Machine-learning estimates, not calculations

surrogate r2SCAN+rVV10 run on Ca (111) on top of HfSi₂ (101) (remark: this method has passed no lab check, and failed one on pairs that react) finished: interfacial work of separation = 2.01 J m-2
surrogate r2SCAN+rVV10 run on P21212 Pd7Se4(010) on P-62m Pt2Ge(10-10) finished: interfacial work of separation = 2.35 J m-2
surrogate r2SCAN+rVV10 run on C49 ZrSi₂ (021)/hexagonal MoP (101̄0) stack finished: interfacial work of separation = 2.17 J m-2
surrogate r2SCAN+rVV10 run on P-3m1 La2O3(01-11) on Cmc21 Mg2PN3(100) finished: interfacial work of separation = 1.78 J m-2
surrogate r2SCAN+rVV10 run on SiC (110) [F4̄3m]/high-temperature BaSiO₃ (001) stack finished: interfacial work of separation = 1.31 J m-2
surrogate r2SCAN+rVV10 run on orthorhombic TcP₃ (100)/trigonal Mg₃Nb₆O₁₁ (0001) stack finished: interfacial work of separation = 1.37 J m-2
surrogate r2SCAN+rVV10 run on cubic AlAs (110)/rhombohedral RbNdSe₂ (101̄1) stack finished: interfacial work of separation = 0.37 J m-2
surrogate r2SCAN+rVV10 run on cubic HfW₂ (111)/hexagonal YCu₅ (112̄1) stack finished: interfacial work of separation = 4.1 J m-2
surrogate r2SCAN+rVV10 run on orthorhombic SrCO₃ (001)/hexagonal K₃As (101̄0) stack finished: interfacial work of separation = 0.54 J m-2
surrogate r2SCAN+rVV10 run on MgCu2-type NdPt₂ (110)/cubic FeCo (110) stack finished: interfacial work of separation = 3.34 J m-2
surrogate r2SCAN+rVV10 run on cubic InP (100)/cubic Ge (110) stack finished: interfacial work of separation = 2.1 J m-2
surrogate r2SCAN+rVV10 run on Pm-3m SmRh(111) on Fddd Sc2Te3(001) (remark: this method failed a lab check: work of separation) finished: interfacial work of separation = 1.76 J m-2
surrogate r2SCAN+rVV10 run on rhombohedral Ti₂O₃ (011̄2)/cubic CoSi₂ (110) stack finished: interfacial work of separation = 1.76 J m-2
surrogate r2SCAN+rVV10 run on Pm-3m ThTe(110) on R-3c Ni3C(10-14) finished: interfacial work of separation = 3.44 J m-2
surrogate r2SCAN+rVV10 run on cubic TiW (110) [bcc (110)]/tetragonal Mo₂N (101) stack finished: interfacial work of separation = 4.9 J m-2
surrogate r2SCAN+rVV10 run on cubic KCl (100)/cubic CaS (100) stack finished: interfacial work of separation = 0.27 J m-2
surrogate r2SCAN+rVV10 run on C11b TaNi₂ (112)/tetragonal InGaAs₂ (100) [zincblende (110)] stack (remark: this method failed a lab check: work of separation) finished: interfacial work of separation = 2.23 J m-2
surrogate r2SCAN+rVV10 run on rhombohedral BaTiO₃ (112̄0)/orthorhombic InS (100) stack finished: interfacial work of separation = 0.68 J m-2
surrogate r2SCAN+rVV10 run on cubic ThN (100)/tetragonal Ni₂B (211) stack finished: interfacial work of separation = 3.17 J m-2
surrogate r2SCAN+rVV10 run on P-31c Ti3O(0001) on Pm-3m NdHg(111) finished: interfacial work of separation = 3.03 J m-2
surrogate r2SCAN+rVV10 run on Fm-3m Co2FeAl(110) on Fd-3m Si(110) (remark: this method failed a lab check: work of separation) finished: interfacial work of separation = 3.62 J m-2
surrogate r2SCAN+rVV10 run on monoclinic Pt₅Se₄ (001)/cubic Cu₃TaSe₄ (110) stack (remark: this method failed a lab check: work of separation) finished: interfacial work of separation = 0.72 J m-2
surrogate r2SCAN+rVV10 run on hexagonal Sr₃GaN₃ (0001)/rhombohedral TlSbTe₂ (0001) stack finished: interfacial work of separation = 0.44 J m-2
surrogate r2SCAN+rVV10 run on cubic SiC₂N₄ (100)/cubic CsHgF₃ (100) stack finished: interfacial work of separation = 0.6 J m-2